Estimated by a model fitted to DFT

Task: estimate the surrogate r2SCAN+rVV10 result for Im-3m Cr(100) on P63/mmc Ti(0001).
Answer: work of separation 3.56 J m-2

Q: What does surrogate r2SCAN+rVV10 give for a film of rhombohedral B6As(0001) on 6H SiC(0001)A?
A: The work of separation is 3.91 J m-2.

Q: What does surrogate r2SCAN+rVV10 give for a film of Td-WTe2(001) on cubic Nb3Pt(111)?
A: The work of separation is 2.16 J m-2.

Q: What does surrogate r2SCAN+rVV10 give for Ta(110) on a V2C(110) (ζ-Fe2N type) substrate (remark: this method has passed no lab check, and failed one on pairs that react)?
A: The work of separation is 4.71 J m-2.

Task: estimate the surrogate r2SCAN+rVV10 result for P63/mmc Co(0001) on R-3m As(0001).
Answer: work of separation 1.56 J m-2

Q: What does surrogate r2SCAN+rVV10 give for Pb(001) on a HfO2(101) (tetragonal zirconia structure) substrate (remark: this method failed a lab check: a work of adhesion's change between two substrates)?
A: The work of separation is 0.44 J m-2.

Q: What does surrogate r2SCAN+rVV10 give for a film of cubic NdB6(111) on monoclinic TaSb2(001)?
A: The work of separation is 2.22 J m-2.

Q: What does surrogate r2SCAN+rVV10 give for P6/mmm AlB2(0001) on P63/mmc Os(10-11)?
A: The work of separation is 5.45 J m-2.

Q: What does surrogate r2SCAN+rVV10 give for a film of tetragonal SrGa4(101) on tetragonal TaO2(110)?
A: The work of separation is 1.25 J m-2.

Q: What does surrogate r2SCAN+rVV10 give for a film of rhombohedral NaLuS2(0001) on hexagonal PbI2(0001)?
A: The work of separation is 0.23 J m-2.

Q: What does surrogate r2SCAN+rVV10 give for P6222 NbSi2(10-11) on R-3m Bi(01-12)?
A: The work of separation is 1.43 J m-2.

Q: What does surrogate r2SCAN+rVV10 give for a film of ZrSi2-type HfGe2(010) on hexagonal NbN(10-12)?
A: The work of separation is 3.58 J m-2.

Task: estimate the surrogate r2SCAN+rVV10 result for a film of fcc Cu(100) on rhombohedral As(0001).
Answer: work of separation 1.42 J m-2

Task: estimate the surrogate r2SCAN+rVV10 result for a film of cubic Pd3Sn(100) on rutile IrO2(110).
Answer: work of separation 2.18 J m-2

Task: estimate the surrogate r2SCAN+rVV10 result for Pm-3n V3Sn(110) on P213 RuSi(110) (remark: this method failed a lab check: work of separation).
Answer: work of separation 5.64 J m-2

Task: estimate the surrogate r2SCAN+rVV10 result for Pb(111) on an Al2O3(0001) (corundum structure) substrate (remark: this method failed a lab check: a work of adhesion's change between two substrates).
Answer: work of separation 0.57 J m-2